compound; symmetry; system; functional; remark; result
ZrTeSe in bilayer form; -; -; ML-r2SCAN+rVV10; this method failed a lab check; work of separation 0.295 J m⁻²
tetragonal Cs2MgZnF6; P4/mmm; -; ML-r²SCAN; -; bulk modulus K 69 GPa
β-Al0.5In0.5GaO3/β-Al0.75In0.25GaO3 heterojunction (substrate: β-In0.5Ga1.5O3(001)); -; -; an ML model of a dielectric-dependent hybrid+SOC; this method failed a lab check; conduction-band edge of β-Al0.75In0.25GaO3 above that of β-Al0.5In0.5GaO3 0.34 eV
monoclinic antimony(III) sulfide; C2/m; Al dopant on a Sb site, at the allowed chemical potentials that minimize its formation energy; ML-r2SCAN+rVV10 with HSE06 band edges; further charges may be stable; E_form (EF at midgap) 0.67 eV
orthorhombic Rb3LaPu2S6; Cmc2_1; neutral S vacancy, S-rich conditions; ML-r2SCAN+rVV10; -; E_form 4.66 eV
trigonal SnP2O6Y2; P-3; -; ML-HSE06; -; electronic part of the relative permittivity (εel) 3.95
tetragonal BaOsF6; I-4; -; ML-r2SCAN+U; -; electron effective mass m* 32 m0
Fe3AsO6; R-3; As and Fe on each other's sites, charge: 0; ML-r2SCAN+U; -; energy required to interchange two atoms on nearby lattice sites 1.87 eV
Ca10Mg5Cd3O18; P1; -; ML-r2SCAN+U; -; hole effective mass mh* 2.95 m0
Cu2Ga2Te3S; Fmm2; Ga vacancy; ML-HSE06; further charges may be stable; charge-state transition level (-/0) referenced to the VBM 0.02 eV
monoclinic Ru2Te2SeS; P2_1; Se vacancy (V_Se) diffusion, ion charge: 3, path: the easiest; ML-HSE06 on a learned potential's paths; -; migration barrier 2.27 eV
cubic Mg3HgSe4; P-43m; O dopant on a Se site; ML-r2SCAN+rVV10 with HSE06 band edges; further charges may be stable; charge-state transition level (0/+) referenced to the VBM 0.12 eV